Estimates for ideal, clean interfaces

* orthorhombic Ru2Si(010) deposited on cubic FeSi(110): surrogate r²SCAN+rVV10 (remark: this method failed a lab check: work of separation) work of separation 4.38 J/m²
* I41md NbAs(103) on P63/mmc Zr2InN(10-10): surrogate r²SCAN+rVV10 work of separation 1.8 J/m²
* rhombohedral Ti5Al2C3(0001) deposited on orthorhombic YAlO3(110): surrogate r²SCAN+rVV10 (remark: this method failed a lab check: work of separation) work of separation 2.46 J/m²
* cubic TaN(100) deposited on monoclinic Pb2O3(100): surrogate r²SCAN+rVV10 (remark: this method failed a lab check: work of separation) work of separation 2.75 J/m²
* TiSi(001) covered by Bi(0001): surrogate r²SCAN+rVV10 (remark: this method has passed no lab check, and failed one on pairs that react) work of separation 0.95 J/m²
* P63/mmc C(0001) on Fm-3m Rh(111): surrogate r²SCAN+rVV10 work of separation 0.7 J/m²
* bcc Li(100) deposited on CsCl-type YbPd(110): surrogate r²SCAN+rVV10 work of separation 1.33 J/m²
* cubic LaPb3(110) deposited on fcc Rh(100): surrogate r²SCAN+rVV10 work of separation 2.98 J/m²
* Fd-3m ScNi2(111) on P-3m1 Ba5Nb4O15(0001): surrogate r²SCAN+rVV10 (remark: this method failed a lab check: work of separation) work of separation 2.45 J/m²
* hexagonal Dy(10-10) deposited on hexagonal TaB2(10-12): surrogate r²SCAN+rVV10 work of separation 3.87 J/m²
* hexagonal WC(10-10) deposited on cubic Cu3TaSe4(100): surrogate r²SCAN+rVV10 (remark: this method failed a lab check: work of separation) work of separation 1.06 J/m²
* W2C(111) covered by Al(001): surrogate r²SCAN+rVV10 (remark: this method has passed no lab check, and failed one on pairs that react) work of separation 3.21 J/m²
* P6/mmm TaB2(10-12) on P4/nmm TaMoN(001): surrogate r²SCAN+rVV10 work of separation 3.14 J/m²
* R-3m Ti5Al2C3(0001) on Fm-3m SrF2(111): surrogate r²SCAN+rVV10 (remark: this method failed a lab check: work of separation) work of separation 0.89 J/m²
* hexagonal Dy(0001) deposited on tetragonal Zr2Si(211): surrogate r²SCAN+rVV10 work of separation 2.67 J/m²
* tetragonal Pd4Se(001) deposited on MoSi2-type TaNi2(110): surrogate r²SCAN+rVV10 work of separation 4.32 J/m²
* orthorhombic W2C(101) deposited on trigonal CaO2H2(0001): surrogate r²SCAN+rVV10 (remark: this method failed a lab check: work of separation) work of separation 0.9 J/m²
* hexagonal Zn(0001) deposited on cubic Li2AgSb(110): surrogate r²SCAN+rVV10 (remark: this method failed a lab check: work of separation) work of separation 0.97 J/m²
* cubic Laves phase ScNi2(111) deposited on tetragonal AgYTe2(101): surrogate r²SCAN+rVV10 (remark: this method failed a lab check: work of separation) work of separation 1.82 J/m²
* orthorhombic CrB(021) deposited on cubic LaN(100): surrogate r²SCAN+rVV10 (remark: this method failed a lab check: work of separation) work of separation 3.49 J/m²
* I4/mcm Ta2Ni(110) on Fd-3m YNi2(111): surrogate r²SCAN+rVV10 work of separation 4.3 J/m²
* AuCu3-type TmIn3(110) deposited on L21 Co2FeSi(110): surrogate r²SCAN+rVV10 work of separation 2.62 J/m²
* Y2Si2O7(111) covered by Zn(0001): surrogate r²SCAN+rVV10 (remark: this method failed a lab check: a work of adhesion's change between two substrates) work of separation 0.6 J/m²
* fcc Co(100) deposited on hexagonal LaGa2(10-12): surrogate r²SCAN+rVV10 work of separation 2.74 J/m²
* hexagonal Nb2GaC(0001) deposited on cubic Li2S(111): surrogate r²SCAN+rVV10 (remark: this method failed a lab check: work of separation) work of separation 1.1 J/m²
* I41md NbP(001) on Pnma PtGe(101): surrogate r²SCAN+rVV10 work of separation 3.74 J/m²
* tetragonal AlGaAs2(001) [zincblende (100)] deposited on cubic RbF(100): surrogate r²SCAN+rVV10 work of separation 0.55 J/m²
* Pm-3m TmIn3(100) on P-421c Pd4S(001): surrogate r²SCAN+rVV10 work of separation 3.54 J/m²
* Fddd TiSi2(010) on F-43m ZnTe(110): surrogate r²SCAN+rVV10 (remark: this method failed a lab check: work of separation) work of separation 1.03 J/m²
* orthorhombic LaRh(001) deposited on cubic NiAl(110): surrogate r²SCAN+rVV10 work of separation 2.47 J/m²
* tetragonal Ta3B2(110) deposited on cubic TiN(100): surrogate r²SCAN+rVV10 work of separation 2.65 J/m²
* cubic K2O(110) deposited on tetragonal AuI(001): surrogate r²SCAN+rVV10 work of separation 0.49 J/m²